{"formula": "CaLaIr4Ga4", "sg": "P4/mmm", "case": "(001) slab", "xc": "an ML model of the study of adsorption in HSE06+D4 (starting from r²SCAN+rVV10's structures)", "energy of adsorption of CO from the D4-corrected HSE06 hybrid functional [eV]": -1.17}
{"formula": "BaAg2MgV2O8", "sg": "P-3", "case": "(02-21) surface", "xc": "an ML model of the study of adsorption in HSE06 (starting from r²SCAN's structures)", "HSE06 adsorption energy of S [eV]": 0.84}
{"formula": "LaNi2Zn5", "sg": "Immm", "case": "(103) surface", "xc": "an ML model of the study of adsorption in HSE06 (starting from r²SCAN's structures)", "adsorption energy E_ads of HCOO calculated with the HSE06 hybrid functional [eV]": -2.45}
{"formula": "MgAgInSn", "sg": "Cm", "case": "(51-2) surface", "xc": "an ML model of the study of adsorption in HSE06 (starting from r²SCAN's structures)", "HSE06 adsorption energy of O [eV]": -0.31}
{"formula": "CeNi2In", "sg": "Pmma", "case": "(001) slab", "xc": "ML-RPBE", "RPBE-calculated nitrogen adsorption energy ΔE_N* [eV]": -0.44}
{"formula": "Mg2ZnPoSe2", "sg": "Cmc21", "case": "(010) surface", "xc": "an ML model of the study of adsorption in HSE06+D4 (starting from r²SCAN+rVV10's structures)", "energy of adsorption of CO from the D4-corrected HSE06 hybrid functional [eV]": -0.51}
{"formula": "LuGeO4", "sg": "C2/c", "case": "(010) surface", "xc": "ML-DFT (r2SCAN)", "r²SCAN adsorption energy of O [eV]": 3.37}
{"formula": "Fe2Pt", "sg": "P63/mmc", "case": "(0001) slab", "xc": "ML-RPBE", "RPBE-calculated hydrogen adsorption energy ΔE_H* [eV]": -0.27}
{"formula": "Cs3TlAu6Te5", "sg": "P31m", "case": "(10-10) slab", "xc": "an ML model of the study of adsorption in HSE06+D4 (starting from r²SCAN's structures)", "O adsorption energy (HSE06+D4) [eV]": 1.86}
{"formula": "YRh3Pd", "sg": "Pm-3m", "case": "(100) slab", "xc": "ML-RPBE", "RPBE-calculated hydrogen adsorption energy ΔE_H* [eV]": -0.61}
{"formula": "Ag3CuS3", "sg": "P21/m", "case": "(001) surface", "xc": "ML-DFT (r2SCAN)", "r²SCAN adsorption energy of O [eV]": 2.03}
{"formula": "Ta2PtC", "sg": "P63/mmc", "case": "(0001) slab", "xc": "an ML model of the study of adsorption in HSE06 (starting from r²SCAN's structures)", "HSE06 adsorption energy of F [eV]": -1.94}
{"formula": "Nb6In2Pt3Rh9Au16", "sg": "C2/m", "case": "(001) slab", "xc": "ML-DFT (r2SCAN)", "r²SCAN adsorption energy of O [eV]": 2.54}
{"formula": "TaNb6Ge", "sg": "R-3m", "case": "(0001) slab", "xc": "ML-BEEF-vdW, on RPBE's structures", "adsorption energy ΔE_H calculated with the BEEF-vdW functional [eV]": -0.80}
{"formula": "Al2In2SnTe5", "sg": "P213", "case": "(110) slab", "xc": "an ML model of the study of adsorption in HSE06 (starting from r²SCAN's structures)", "HSE06 adsorption energy of H [eV]": 0.19}
{"formula": "Cs3KSn4P4", "sg": "P63mc", "case": "(11-20) surface", "xc": "ML-RPBE", "RPBE-calculated nitrogen adsorption energy ΔE_N* [eV]": 0.85}